A fitted model's guesses:

Compound; Theory; Remark; Static dielectric constant
amorphous Si97Zr3 oxide; ML-DFT-r2SCAN; a learned potential made the glass; 3.92